Estimates, from a fitted model

For each compound: ML-estimated fundamental band gap [eV]; ML-estimated highest phonon frequency [cm-1]; ML-estimated characteristic Debye temperature [K]; ML-estimated volume per atom V₀ [Å^3]; ML-estimated heat conductivity [W/(cm K)]
GaSb0.03P0.97: 2.15 375 435 20.6 0.40
C₃N: 2.83 2009 520 11.20 0.36
Cd19P10I18: 2.20 329 151 30.0 0.009
Mg₀.₇Zn₀.₃Te: 2.98 272 202 31.5 0.037
Rb4ZnAgBr6Cl: 4.06 232 135 34.0 0.0035
Dy₁.₉Er₀.₁S₃: 2.59 340 289 22.2 0.016
Hg₇(SiS₃)₅: 2.53 589 177 23.1 0.009
RbAlH₈N₃.₈₅O₀.₁₅: 4.53 3402 373 10.41 0.018
K3Cd2I7: 3.35 165 117 40.1 0.0038
Ti₄GaSe₈: 0.21 325 275 21.4 0.012
Li₂MgSnS₄: 3.22 413 316 22.1 0.044
Zr₂MnS₅: 1.65 361 295 21.6 0.028
Sn₀.₅Ge₀.₅Se: 0.95 216 196 24.9 0.010
K₀.₀₄Rb₃.₉₆Sn₃Tm₆O₁₇: 4.44 704 377 14.85 0.021
BaHgGeS₄: 3.12 429 200 26.3 0.0074
Ca₂BN₂Br₀.₄₅F₀.₅₅: 4.46 1832 385 16.01 0.035